Learned estimates of DFT results for materials that may not exist (not calculations)

ML-r²SCAN+rVV10 with HSE06 band edges predicts that ML PdSe₂ on a Ga(010) electrode (remark: this method failed a lab check) has a φBn of 0.93 eV.
ML-r2SCAN predicts that Re₃HN (space group R3m) has a ΔHf of -0.03 eV/atom.
ML-r²SCAN+rVV10 predicts that amorphous Sb53As22B6Te19 (remark: a learned potential made the glass) has an E of 30.2 GPa.
ML-r²SCAN+rVV10 gives WPdSrO₆ (space group P312) a B0 of 108 GPa.